Output of a DFT surrogate

Q: What does ML-r²SCAN+rVV10 give for Hf2CSe2 in R-3m?
A: The intraband plasma frequency is 2.14 eV.

Q: What does ML-r2SCAN give for a (0 0 1)-oriented surface of Ba2Sb2Te5 in P2_1/c (from the bulk band edges)?
A: The ionization potential (IP) is 4.63 eV.

Q: What does ML-r2SCAN give for CaMnBeAs2 in P3m1?
A: The κL (avg., isotopically pure, 300 K, r2SCAN-BTE) is 8.1 W/m·K.

Q: What does ML-r2SCAN give for Fe8Co2Ge in P-1?
A: The intraband plasma frequency is 4.75 eV.

Q: What does ML-r²SCAN+U give for V5(IrO4)2(Ir2O7)2 in P2_1/c?
A: The estimated band-gap energy is 0.00 eV.

Q: What does ML-r²SCAN+rVV10 give for TiO2-GeO2-WO3 glass (molar ratio 85:10:5) (remark: a learned potential made the glass)?
A: The material density is 4.14 g/cc.

Q: What does ML-r2SCAN give for CaLa14Mg in P4/mmm?
A: The ΔEf is 0.02 eV atom⁻¹.

Task: estimate the ML-r²SCAN+rVV10 result for AgZn2GaTe4 in I-42m.
Answer: κL (avg., isotopically pure, 300 K, r2SCAN-BTE) 4.4 W/m·K

Q: What does ML-r²SCAN with HSE06 band edges give for the Cu/AlGaN2(000-1) contact (remark: this method failed a lab check)?
A: The electron Schottky barrier is 2.81 eV.

Q: What does ML-HSE06 give for RaAlGaW4Se10S2 in P4/nbm?
A: The estimated band-gap energy is 1.79 eV.

Task: estimate the ML-r2SCAN result for InNiB2Ir3Ru2 in P-4m2.
Answer: intraband plasma frequency 4.07 eV

Q: What does ML-r2SCAN give for MgZr2Ir12Pd9 in R3m?
A: The rigidity modulus is 114 GPa.

Q: What does ML-r²SCAN+rVV10 with HSE06 band edges give for the Zr(0001)/YF3(001) (β-YF3 structure) interface?
A: The electron Schottky barrier is 3.10 eV.

Task: estimate the ML-r2SCAN result for TlLuSb2O8 in P2_1/c.
Answer: clamped-ion dielectric permittivity ε(∞) 4.57

Q: What does ML-r²SCAN+rVV10 with HSE06 band edges give for a HfN(100) contact to single-layer MoSi2N4 (remark: this method failed a lab check)?
A: The electron Schottky barrier is -0.15 eV.

Task: estimate the ML-r2SCAN result for Sc3TaN2 in P-3m1.
Answer: rigidity modulus 73 GPa

Task: estimate the ML-r2SCAN result for Y2SnGe2 in Cmmm.
Answer: bulk modulus K 72 GPa

Task: estimate the ML-r²SCAN+U result for a (0 0 1)-oriented surface of Ra3Mo2O7 in I4/mmm (from the bulk band edges).
Answer: ionization potential (IP) 1.72 eV

Task: estimate the ML-r²SCAN+rVV10 result for V_La[0] in La2MgPo4 in Pnma (under lanthanum-rich conditions).
Answer: formation energy 6.27 eV

Task: estimate the ML-r2SCAN result for ordered Hf2CTe0.5Se0.5 in P-6m2.
Answer: intraband plasma frequency 3.08 eV

Task: estimate the ML-r²SCAN+rVV10 result for HfO2-SiO2-La2O3-Ta2O5 glass (molar ratio 87:9.3:2.6:1) (remark: a learned potential made the glass).
Answer: material density 8.66 g/cc

Task: estimate the ML-r2SCAN result for Cu2InAu2Te in Cc (remark: without LO-TO splitting).
Answer: maximum zone-center phonon frequency (no LO-TO splitting) 183 cm^-1

Task: estimate the ML-r²SCAN, quasi-harmonic to first order result for YIrAl2 in P4/nmm.
Answer: r2SCAN-calculated average linear thermal expansivity at T = 300 K 9.8 10⁻⁶/K

Task: estimate the ML-r2SCAN result for a dilute Ga impurity in Sc in P6_3/mmc.
Answer: solution energy relative to the elemental solute -1.26 eV

Q: What does ML-r2SCAN give for Mg3MoO6 in R-3 (remark: without LO-TO splitting)?
A: The maximum zone-center phonon frequency (no LO-TO splitting) is 830 cm^-1.

Q: What does ML-r2SCAN give for Mg72La28 glass (remark: a learned potential made the glass)?
A: The material density is 3.40 g/cc.

Task: estimate the ML-r2SCAN result for Fe2AlC in P6_3/mmc.
Answer: average linear thermal expansion coefficient at 300 K 9.1 10⁻⁶/K

Task: estimate the ML-r2SCAN result for a (10-11)-oriented surface of KYPt4 in R-3m.
Answer: E_surf 1.10 J m⁻²

Task: estimate the ML-r2SCAN result for the Zr3Au/AlGaN2(000-1) contact.
Answer: energy per unit interface area -0.61 J m⁻²

Task: estimate the ML-r²SCAN+rVV10 result for the (310) surface of NiCuCd2Zn2 in C2/m.
Answer: E_surf 1.31 J m⁻²

Q: What does ML-r²SCAN+rVV10 give for a (0001)-oriented surface of FrCsNd3PS4 in R3c?
A: The E_surf is 0.47 J m⁻².

Q: What does ML-r2SCAN give for Cr and Ge on each other's sites in CrGe3 in Cmmm (charge: 0)?
A: The ΔE for site exchange of a nearby atom pair is 2.13 eV.